BaDy₂CoO₅ [Immm], (001)-oriented surface by ML-r²SCAN -> surface formation energy 1.2 J/m²
In2Cu8Sb2Pd2Au3 [Pmm2], (001) surface by ML-r²SCAN -> surface formation energy 0.6 J/m²
LiCuIn₂P₄ [I4̄], (211)-oriented surface by ML-r²SCAN+rVV10 -> surface formation energy 0.8 J/m²
V₃Ni₇ [C2/m], (101̄)-oriented surface by ML-rev-vdW-DF2 -> surface formation energy 3.0 J/m²
Bi6TeO12 [R-3], (11-20) surface by ML-r²SCAN+rVV10 -> surface formation energy 0.4 J/m²
Sc₄Pd₅Ag [P4/mmm], (104)-oriented surface by ML-r²SCAN -> surface formation energy 1.3 J/m²
RhNb₈Mo₃O₃₂ [P1], (001)-oriented surface by ML-r²SCAN -> surface formation energy 0.6 J/m²
CaNi₃O₅ [P2₁/m], (101̄)-oriented surface by ML-r²SCAN -> surface formation energy 1.0 J/m²